Neural-network predictions for materials that may not exist (not first-principles results):

ML-r²SCAN+rVV10 run on amorphous Zn52Ir19Sc15Si14 oxide (remark: a learned potential made the glass) finished: elastic modulus = 93 GPa
ML-r²SCAN+rVV10 run on CeSiSnGeO8 (P21212, #18) finished: modulus of elasticity in shear = 70 GPa
ML-DFT-r2SCAN run on GaW2 (I4/mmm, #139) finished: ΔEf = 0.12 eV/atom
ML-DFT-PBEsol run on GdYCo4B4 (P4/mmm, #123) finished: resistivity ρ at 300 K = 17.5 μΩ·cm
ML-DFT-r2SCAN run on a-ZrO2 covered by crystalline NbVC2 (remark: a learned potential made the glass; this method failed a lab check) finished: WF_eff = 4.17 eV
ML-DD-RSH-CAM run on CsRb2OsO4 (I-4m2, #119) finished: predicted band gap Eg = 3.55 eV
ML-r²SCAN+rVV10 run on non-crystalline S0.9Ge0.1 (remark: a learned potential made the glass) finished: material density = 2.22 g/cc
ML-DFT-HSE06 run on C5H2Cl4Sb2 (P21/c, #14) finished: predicted band gap Eg = 3.26 eV
ML-HSE06 + spin-orbit coupling run on In0.5Ga0.5Sb/In0.5Al0.5Sb on InP0.1875Sb0.8125(001) (remark: this method failed a lab check) finished: barrier height for holes going from the first layer to the second layer = 0.25 eV
ML-r²SCANh run on BaSc2Ge3O10 (P21/m, #11) finished: predicted band gap Eg = 5.49 eV
ML-HSE06 + spin-orbit coupling run on SiGe (12.5% Ge)/SiGe (68.75% Ge) interface (substrate: Si0.75Ge0.25(001)) (remark: this method failed a lab check) finished: barrier height for holes going from the first layer to the second layer = -0.54 eV
ML-DFT-HSE06 run on Ba4OBr6 (P63mc, #186) finished: predicted band gap Eg = 5.49 eV